Estimated by a model fitted to DFT

ML-r²SCAN+rVV10 predicts that NiAs (10-10) [P63/mmc] grown on NiAl (111) [Pm-3m] has a work of separation of 2.5 J/m². ML-r²SCAN+rVV10 gives Fm-3m RbBr(100) on P63/mmc CaIn2P2(0001) a work of separation of 0.4 J/m². ML-r²SCAN+rVV10 gives Cmcm TiSi2(010) on Pnma ZrGe(001) a work of separation of 2.7 J/m². ML-r²SCAN+rVV10 gives LaRh2 (110) [Fd-3m] grown on Ti6Ge5 (010) [Ibam] a work of separation of 3.7 J/m². ML-r²SCAN+rVV10 gives CoGa (110) [Pm-3m] grown on Si (110) [Fd-3m] (remark: this method failed a lab check: work of separation) a work of separation of 2.7 J/m². ML-r²SCAN+rVV10 gives Fe2B (101) [I4/mcm] grown on NbN (10-12) [P-6m2] a work of separation of 3.7 J/m². ML-r²SCAN+rVV10 gives P4/mbm Ta3B2(100) on Pnnm Ti2Se(010) a work of separation of 3.8 J/m². ML-r²SCAN+rVV10 gives Si3N4 (10-10) [P31c] grown on CaP (10-10) [P-62m] a work of separation of 2.9 J/m².